Surrogate-model predictions

Crystal	Functional	Remark	Work of separation [J/m²]
trigonal AgScSe2(10-10)/orthorhombic Ag2BaSnS4(010)	ML-estimated r²SCAN+rVV10	-	0.82
tetragonal WSi2(110)/tetragonal BaTiO3(210)	ML-estimated r²SCAN+rVV10	this method failed a lab check: work of separation	1.75
trigonal Sm2O2Se(01-11)/rhombohedral RbTmS2(10-11)	ML-estimated r²SCAN+rVV10	-	0.67
P-4m2 CdZnTe2(100) [zincblende (110)] on P42/mnm MgH2(110)	ML-estimated r²SCAN+rVV10	-	0.68